Estimates, from a fitted model

Columns: ML-estimated enthalpy of formation ΔH_f [eV/atom]; ML-estimated volume per atom [Å^3]; ML-estimated Debye temperature θ_D [kelvins]; ML-estimated linear thermal expansion coefficient [10⁻⁶/K]
BiC = 0.46 19.9 190 14
In$_{2}$Sc = -0.50 23 250 17
Ge3Sn = 0.02 25 300 6.5
SrAl3O2F7 = -3.88 11.4 550 12
Ag$_{2}$CuS$_{4}$Sn = -0.33 22 220 7.4
NP$_{2}$ = -0.04 15.0 430 7.6
Ni$_{2}$SiY$_{2}$ = -0.67 18.2 310 13
IrO$_{3}$Sm = -2.33 12.0 360 7.3
BaH$_{3}$O$_{5}$V = -2.04 12.0 310 17
ICd5 = -0.17 27 140 26
Cu$_{2}$NdS$_{6}$Te$_{2}$Tm$_{3}$ = -1.65 23 240 11
N$_{2}$OS$_{2}$ = 0.15 16.9 220 30
Sn$_{2}$Sr = -0.53 32 210 18
SrTaS2 = -1.55 20 310 12
In$_{0.9633}$Cr$_{0.0097}$Te = -0.37 31 160 22
Ba2CoO2 = -2.12 21 240 15
CuH$_{3}$O$_{5}$P = -1.55 9.6 430 13
Eu$_{2}$O$_{5}$PtSr = -2.74 13.8 330 10
B5In3 = 0.17 12.6 400 12
NaNb2AlO7 = -2.90 12.6 510 9
HfCO4 = -2.72 10.2 530 4.8
CuOs = 0.20 13.0 360 9
Cs$_{2}$GeSe$_{4}$ = -0.91 36 130 28
Al$_{3}$K$_{3}$MgMoO$_{10}$ = -2.77 15.8 400 13